These calculated values have been blurred a little, so none is exact

At the approximate HSE06 level, N on O's site next to Ti on Zr's site in monoclinic ZrO2 in P21/c (remark: N_O–Ti_Zr(+7) may not be converged; N_O–Ti_Zr(+5) may not be converged) shows a transition level above valence band (+7/+5) of -0.22 eV.
According to approximate HSE06, a complex of Zr substituting for Al and Zr in place of one Al atom in wurtzite AlN in P63mc has a ε(0/-1) above the valence band maximum of 4.75 eV.
At the approximate HSE06 level, a complex of tungsten at a hafnium site and a vacancy on the oxygen site in HfZrO4 in Pc (an ordered alloy) shows a +3/+2 ionization level above the VBM of 3.47 eV.
At the approximate HSE06 level, the Ga_Al substitutional defect as a nearest neighbour of the Al vacancy in α-Al2O3 in R-3c (remark: Ga_Al–v_Al(+1) can rearrange into a lower defect; Ga_Al–v_Al can rearrange into a lower defect) shows an energy of the +1/0 transition above the valence band top of 0.86 eV.
At the approximate HSE06 level, the Li_Zn-N_O complex in crystalline InGaZnO4, with Ga and Zn ordered in rows (remark: the host may rearrange around Li_Zn–N_O(+6); Li_Zn–N_O(+6) may not be converged; Li_Zn–N_O(+4) has rearranged away from the named sites; Li_Zn–N_O(+4) may not be converged) shows a (+6/+4) level measured from the valence band maximum of -0.22 eV.
At the approximate HSE06 level, Ga on Sn's site next to Ta on Sn's site in rutile SnO2 shows a ε(+1/0) − E_V of 0.39 eV.
According to approximate HSE06, a missing La atom paired with a V_O vacancy in hexagonal La2O3 (remark: v_La–v_O(-5) may not be converged) has a ε(-3/-5) referenced to the valence band edge of 5.27 eV.
At the approximate HSE06 level, the first-neighbour pair formed by the O interstitial and one B atom in place of a host C atom in 4H-SiC shows a thermodynamic charge transition level (+1/-1) from the valence band of 1.67 eV.
At the approximate HSE06 level, the N_O-V_Sc pair in cubic Sc2O3 shows a ε(+1/0) referenced to the valence band edge of 2.78 eV.
At the approximate HSE06 level, the Si_Hf-F_i complex in monoclinic HfO2 in P21/c (remark: the host may rearrange around Si_Hf–F_i(0); Si_Hf–F_i can rearrange into a lower defect) shows a 0/-1 level relative to the VBM of 1.47 eV.
At the approximate HSE06 level, the N_O-H_i complex in orthorhombic Si2N2O shows a position of the 0/-2 level above the VBM of 5.87 eV.
At the approximate HSE06 level, the silicon vacancy in SiGe, ordered as zinc blende (the real alloy is random) shows an energy of the -1/-2 transition above the valence band top of 0.41 eV.